Estimated by a model fitted to DFT

{"compound": "MgO", "space_group": "Fm-3m", "system": "F on O's site next to interstitial Be", "method": "ML-HSE06", "remark": "shallow levels aren't counted", "transition level above valence band (+3/+1) [eV]": 4.57}
{"compound": "HfZrO4", "space_group": "Pc", "system": "Hf on O's site next to Y on Hf's site, an ordered alloy", "method": "ML-estimated HSE06", "binding energy (positive if they attract) (Fermi level at the conduction band's bottom) [eV]": -0.06}
{"compound": "romarchite (SnO)", "system": "substitutional Be on the Sn site neighboring substitutional W on the Sn site", "method": "ML-HSE06", "binding energy (positive if they attract) (Be_Sn(0) + W_Sn(+2) → Be_Sn–W_Sn(+2)) [eV]": 0.24}
{"compound": "m-HfO2", "system": "substitutional C on the O site neighboring Cr in an interstitial position", "method": "ML-estimated HSE06", "binding energy (positive if they attract) (between neutral defects) [eV]": 3.36}
{"compound": "θ-Al2O3", "space_group": "C2/m", "system": "Zn on Al's site next to interstitial Fe", "method": "estimated HSE06", "binding energy (positive if they attract) (between neutral defects) [eV]": 4.35}
{"compound": "CuAu-I ordered InGaAs2", "space_group": "P-4m2", "system": "Be on Ga's site next to Ge on In's site, an ordered alloy", "method": "estimated HSE06", "binding energy (positive if they attract) (between neutral defects) [eV]": 0.86}
{"compound": "beta-Ga2O3", "space_group": "C2/m", "system": "substitutional As on the O site neighboring substitutional N on the O site", "method": "ML-HSE06", "binding energy (positive if they attract) (As_O(0) + N_O(0) → As_O–N_O(0)) [eV]": 1.49}
{"compound": "SrTiO3", "space_group": "I4/mcm", "system": "Ni migration by the interstitial mechanism, tetragonal, charge +1", "method": "ML-predicted r2SCAN", "migration barrier [eV]": 1.66}
{"compound": "HfSiO4", "space_group": "I41/amd", "system": "Sc on Hf's site next to W on Hf's site", "method": "ML-HSE06", "binding energy (positive if they attract) (Sc_Hf(-1) + W_Hf(0) → Sc_Hf–W_Hf(-1)) [eV]": -0.01}
{"compound": "monoclinic ZrO2", "system": "O on the Zr site neighboring substitutional Y on the Zr site", "method": "surrogate HSE06", "binding energy (positive if they attract) (O_Zr(+2) + Y_Zr(-1) → O_Zr–Y_Zr(+1)) [eV]": 0.96}
{"compound": "alpha-quartz SiO2", "space_group": "P3221", "system": "Ca on Si's site next to Lu on Si's site", "method": "estimated HSE06", "binding energy (positive if they attract) (Fermi level at the valence band's top) [eV]": 1.22}
{"compound": "rhombohedral LaAlO3", "system": "substitutional Sn on the Al site neighboring substitutional Ti on the Al site", "method": "surrogate HSE06", "binding energy (positive if they attract) (Sn_Al(+1) + Ti_Al(0) → Sn_Al–Ti_Al(+1)) [eV]": 0.05}
{"compound": "ZnTe", "space_group": "F-43m", "system": "substitutional Ca on the Zn site neighboring substitutional N on the Te site", "method": "ML-HSE06", "binding energy (positive if they attract) (between neutral defects) [eV]": 0.57}
{"compound": "zinc-blende ZnSe", "space_group": "F-43m", "system": "F in an interstitial position neighboring O in an interstitial position", "method": "estimated HSE06", "remark": "shallow levels aren't counted", "transition level above valence band (0/-1) [eV]": 0.54}
{"compound": "alpha-quartz GeO2", "space_group": "P3121", "system": "S on O's site next to interstitial vanadium (V, which isn't a vacancy)", "method": "estimated HSE06", "remark": "shallow levels aren't counted", "transition level below conduction band (+4/+3) [eV]": 5.01}
{"compound": "beta-Si3N4", "space_group": "P63/m", "system": "Mg on Si's site next to Sn on Si's site", "method": "estimated HSE06", "binding energy (positive if they attract) (Mg_Si(0) + Sn_Si(0) + h⁺ → Mg_Si–Sn_Si(+1)) [eV]": 0.39}
{"compound": "BN", "space_group": "F-43m", "system": "Li on B's site next to interstitial Cu", "method": "ML-estimated HSE06", "binding energy (positive if they attract) (between neutral defects) [eV]": 7.23}
{"compound": "bixbyite In2O3", "system": "substitutional Be on the In site neighboring an In vacancy defect", "method": "ML-HSE06", "binding energy (positive if they attract) (between neutral defects) [eV]": 1.2}
{"compound": "InGaZnO4", "space_group": "P2/m", "system": "substitutional Nb on the In site neighboring substitutional P on the Ga site, ordered alloy", "method": "ML-estimated HSE06", "binding energy (positive if they attract) (Nb_In(+2) + P_Ga(0) → Nb_In–P_Ga(+2)) [eV]": 0.23}
{"compound": "GaAs", "space_group": "F-43m", "system": "migration of the Co interstitial, zinc-blende, triply positive", "method": "ML-estimated HSE06", "migration barrier [eV]": 1.05}
{"compound": "SiC", "space_group": "F-43m", "system": "migration of the Co interstitial, 3C, doubly positive", "method": "ML-estimated r2SCAN", "migration barrier [eV]": 2.52}
{"compound": "BeO", "space_group": "P63mc", "system": "migration of the As interstitial, wurtzite, singly positive", "method": "ML-estimated HSE06", "migration barrier [eV]": 1.19}
{"compound": "diamond cubic Si", "space_group": "Fd-3m", "system": "interstitial Fe next to interstitial Si", "method": "ML-estimated HSE06", "remark": "shallow levels aren't counted", "transition level above valence band (0/-1) [eV]": 1.1}
{"compound": "2H-WSe2", "space_group": "P63/mmc", "system": "substitutional Ge on the W site neighboring substitutional Ti on the W site", "method": "ML-estimated HSE06", "remark": "shallow levels aren't counted", "transition level below conduction band (-2/-3) [eV]": 0.17}
{"compound": "molybdenite (MoS2)", "space_group": "P63/mmc", "system": "substitutional F on the S site neighboring Cr in an interstitial position", "method": "surrogate HSE06", "remark": "shallow levels aren't counted", "transition level below conduction band (0/-1) [eV]": 0.07}
{"compound": "cuprite Cu2O", "system": "substitutional F on the O site neighboring substitutional Na on the Cu site", "method": "surrogate HSE06", "remark": "shallow levels aren't counted", "transition level above valence band (0/-1) [eV]": 1.07}
{"compound": "α-CaF2", "system": "substitutional Na on the Ca site neighboring Li in an interstitial position", "method": "ML-HSE06", "binding energy (positive if they attract) (Na_Ca(-1) + Li_i(+1) → Na_Ca–Li_i(0)) [eV]": 0.87}
{"compound": "wurtzite GaN", "space_group": "P63mc", "system": "substitutional Y on the Ga site neighboring interstitial N", "method": "ML-estimated HSE06", "binding energy (positive if they attract) (between neutral defects) [eV]": 0.32}
{"compound": "rutile TiO2", "system": "substitutional W on the Ti site neighboring substitutional Y on the Ti site", "method": "ML-HSE06", "remark": "shallow levels aren't counted", "transition level above valence band (+2/+1) [eV]": 0.28}
{"compound": "wurtzite AlN", "space_group": "P63mc", "system": "Zn on Al's site next to interstitial Fe", "method": "ML-estimated HSE06", "remark": "shallow levels aren't counted", "transition level below conduction band (+1/0) [eV]": 3.68}
{"compound": "wurtzite ZnO", "system": "substitutional Ta on the Zn site neighboring a Zn vacancy defect", "method": "ML-estimated HSE06", "remark": "shallow levels aren't counted", "transition level above valence band (+2/+1) [eV]": 0.07}
{"compound": "LiTaO3", "space_group": "R3c", "system": "migration of the Al interstitial, rhombohedral, singly positive", "method": "surrogate r2SCAN", "migration barrier [eV]": 1.46}